Machine-learning estimates, not calculations

| compound | system | theory | result |
|---|---|---|---|
| rutile SnO2 | carbon at a tin site next to a vacancy on the oxygen site | ML-predicted HSE06 | association energy for C_Sn(0) + v_O(+2) → C_Sn–v_O(+2) 1.71 eV |
| crystalline InGaZnO4, with Ga and Zn ordered in rows | interstitial Fe and the K interstitial on neighbouring sites | ML-predicted HSE06 | reaction energy gain for Fe_i(+3) + K_i(+1) → Fe_i–K_i(+4) -0.96 eV |
| β-Si3N4 | nearest-neighbor pair of an extra, interstitial Cr atom and Mg on the Si site | ML-HSE06 | energy released by the reaction Mg_Si(-1) + Cr_i(+2) → Mg_Si–Cr_i(+1) 2.78 eV |
| hafnon, HfSiO4 | Zr on Hf's site next to a vacancy of Si | surrogate HSE06 | reaction energy gain for Zr_Hf(0) + v_Si(+1) → Zr_Hf–v_Si(+1) 0.37 eV |